Calculated results with some random noise added

Compound & Space group & Case & Theory & Remark & Result \\
\hline
low quartz (SiO$_2$) & - & complex of a C substitutional on O and a N substitutional on O (CO–NO) & approximate HSE & - & transition level above valence band (+1/0) 3.19 eV \\
HfZrO4 & Pc & vacancy of Hf next to interstitial H, an ordered alloy & approximate HSE & v_Hf can rearrange into a lower defect & binding energy (positive if they attract) (Fermi level at mid-gap) 2.68 eV \\
sinoite (Si$_2$N$_2$O) & - & complex of a B substitutional on Si and an O-site vacancy (BSi–VO) & approximate HSE & - & binding energy (positive if they attract) (B_Si(-1) + v_O(0) → B_Si–v_O(-1)) 0.15 eV \\
tetragonal SrTiO3 & I4/mcm & Mg on Ti's site next to a vacancy of Sr & approximate HSE & sensitive to the host's soft mode; the perfect host can distort, which the reference lacks; the host may rearrange around Mg_Ti–v_Sr(0); the host may rearrange around Mg_Ti(0); the host may rearrange around v_Sr(0) & binding energy (positive if they attract) (Fermi level at the host's own trapped hole's level) 0.7 eV \\
c-In$_2$O$_3$ & - & complex of a Sn substitutional on In and a Zr substitutional on In (SnIn–ZrIn) & approximate HSE & - & binding energy (positive if they attract) (Sn_In(+1) + Zr_In(+1) → Sn_In–Zr_In(+2)) 0.08 eV \\
InGaAs2 & P-4m2 & Pt migration by the interstitial mechanism, ordered zinc-blende, charge +1, unpaired electrons: 1 & approximate r²SCAN & The search reached its limit of time before it had tried every likely hop, so a lower path is likelier than usual & migration barrier (at least along [1 -1 0]) 0.93 eV \\
α-quartz GeO$_2$ & P3$_1$21 & complex of an Al substitutional on Ge and a N substitutional on O (AlGe–NO) & approximate HSE & - & binding energy (positive if they attract) (Al_Ge(-1) + N_O(0) → Al_Ge–N_O(-1)) 0.26 eV \\
diamond cubic Si & Fd-3m & Se on Si's site next to interstitial N & approximate HSE & - & binding energy (positive if they attract) (between neutral defects) 1.31 eV \\
GaAs & F-43m & S migration by the vacancy mechanism, zinc-blende, on As's site, paired with a vacancy of As, charge +2 & approximate r²SCAN & The guest and the vacancy have formal charges of one sign, so they may repel, and be kept together only by the definition & migration barrier (in all three dimensions) 2.13 eV \\
monoclinic HfO$_2$ & P2$_1$/c & complex of a Zr substitutional on Hf and a Hf-site vacancy (ZrHf–VHf) & approximate HSE & the host may rearrange around Zr_Hf–v_Hf(0); the host may rearrange around v_Hf(0) & binding energy (positive if they attract) (Zr_Hf(0) + v_Hf(0) → Zr_Hf–v_Hf(0)) -0.18 eV \\
GaN & - & complex of a S substitutional on N and a N-site vacancy (SN–VN) & approximate HSE & - & transition level above valence band (+2/+1) 2.37 eV \\
monoclinic ZrO$_2$ & - & complex of a C substitutional on O and a Sc substitutional on Zr (CO–ScZr) & approximate HSE & C_O–Sc_Zr(+3) has rearranged away from the named sites & binding energy (positive if they attract) (Fermi level at mid-gap) 1.65 eV \\
SiC & F-43m & migration of the Mg interstitial, 3C, 2+ charge state & approximate r²SCAN & - & migration barrier (in all three dimensions) 2.59 eV \\
hexagonal La2O3 & P-3m1 & Hf on La's site next to N on O's site & approximate HSE & the host may rearrange around N_O(+2) & binding energy (positive if they attract) (Hf_La(+1) + N_O(+2) → Hf_La–N_O(+3)) 1.09 eV \\
Pt & Fm-3m & Mn migration by the vacancy mechanism, fcc, on Pt's site, paired with a vacancy of Pt & approximate r²SCAN & In r2SCAN the guest polarises the host, so that the supercell has 16 Bohr magnetons at the lowest form, and 8 at the saddle & migration barrier (in all three dimensions) 1.5 eV \\
monoclinic Ga$_2$O$_3$ & - & complex of a Fe substitutional on Ga and a S substitutional on O (FeGa–SO) & approximate HSE & Fe_Ga–S_O(+6) may not be converged; Fe_Ga–S_O(+5) may not be converged; the host may rearrange around Fe_Ga–S_O(+5); the host may rearrange around Fe_Ga–S_O(+6) & transition level above valence band (+6/+5) 0.79 eV \\
TiO$_2$ & I4$_1$/amd & V$_\text{Ti}$-mediated Sr$_\text{Ti}$ diffusion, anatase, 6- charge state & approximate r²SCAN & The guest and the vacancy have formal charges of one sign, so they may repel, and be kept together only by the definition & migration barrier (along [1 0 0]) 2.08 eV \\
α-Al2O3 & R-3c & Ge on Al's site next to Ti on Al's site & approximate HSE & - & binding energy (positive if they attract) (Ge_Al(-1) + Ti_Al(0) → Ge_Al–Ti_Al(-1)) 0.08 eV \\
2H-WS$_2$ & P6$_3$/mmc & complex of a S-site vacancy and the H interstitial (V$_\text{S}$–H$_\text{i}$) & approximate HSE & - & binding energy (positive if they attract) (v_S(0) + H_i(+1) → v_S–H_i(+1)) 1.66 eV \\
AlN & - & complex of a Be substitutional on Al and a Si substitutional on Al (BeAl–SiAl) & approximate HSE & - & transition level above valence band (+1/0) 1.05 eV \\
C & Fd-3m & B on C's site next to Ge on C's site & approximate HSE & - & binding energy (positive if they attract) (B_C(-1) + Ge_C(0) + 2 h⁺ → B_C–Ge_C(+1)) 0.81 eV \\
Sc$_2$O$_3$ & Ia-3 & migration of the Mg interstitial, bixbyite, 2+ charge state & approximate r²SCAN & 1 of the search's elastic bands or relaxations gave no result, which could hide a lower path & migration barrier (in all three dimensions) 1.58 eV \\
AlAs & - & complex of a Be substitutional on Al and a Be substitutional on Al (BeAl–BeAl) & approximate HSE & - & transition level above valence band (-1/-2) 0.8 eV \\
molybdenite (MoS$_2$) & P6$_3$/mmc & complex of a N substitutional on S and a N substitutional on S (NS–NS) & approximate HSE & N_S–N_S(-2) has its parts in two layers & binding energy (positive if they attract) (N_S(-1) + N_S(-1) → N_S–N_S(-2)) -0.02 eV \\
InGaZnO4 & P2/m & Hf on In's site next to W on In's site, an ordered alloy & approximate HSE & - & binding energy (positive if they attract) (Fermi level at the conduction band's bottom) -0.05 eV \\
NiSi & Pnma & V$_\text{Ni}$-mediated Mn$_\text{Ni}$ diffusion, orthorhombic & approximate r²SCAN & - & migration barrier (in all three dimensions) 2.88 eV \\
ZnS & F-43m & migration of the Ru interstitial, zinc-blende, neutral charge state, unpaired electrons: 2 & approximate HSE & - & migration barrier (in all three dimensions) 0.74 eV \\
SnO & P4/nmm & migration of the Ta interstitial, tetragonal, 3+ charge state & approximate HSE & r2SCAN's barrier changed by +0.70 eV from the smaller supercell to the larger, so it may not be converged in the cell's size & migration barrier (within the (0 0 1) plane) 2.22 eV \\
cubic Y2O3 & Ia-3 & Hf on Y's site next to Si on Y's site & approximate HSE & - & binding energy (positive if they attract) (Hf_Y(-1) + Si_Y(-1) → Hf_Y–Si_Y(-2)) 0.45 eV \\
Ge & - & complex of a substitutional Sn atom and the F interstitial (Sn$_\text{Ge}$–F$_\text{i}$) & approximate HSE & - & binding energy (positive if they attract) (Sn_Ge(0) + F_i(-1) → Sn_Ge–F_i(-1)) 0.42 eV \\
Al$_5$Y$_3$O$_{12}$ & Ia-3d & V$_\text{O}$-mediated N$_\text{O}$ diffusion, garnet, 1+ charge state & approximate r²SCAN & - & migration barrier (in all three dimensions) 1.82 eV \\
rhombohedral perovskite AlLaO$_3$ & - & complex of a Sr substitutional on La and a La-site vacancy (SrLa–VLa) & approximate HSE & Sr_La–v_La(0) has rearranged away from the named sites; the host may rearrange around Sr_La–v_La(0) & binding energy (positive if they attract) (Sr_La(-1) + v_La(+1) → Sr_La–v_La(0)) 1.01 eV \\